# A fitted model's guesses for real and hypothetical materials

Calculations on Sc2As (#189) with ML-DFT (r2SCAN) yield an intrinsic resistivity at 300 K of 106 μΩ cm.
Calculations on Tl4ZrS2 (Imma) with ML-DFT (r2SCAN) yield an intrinsic resistivity at 300 K of 88 μΩ cm.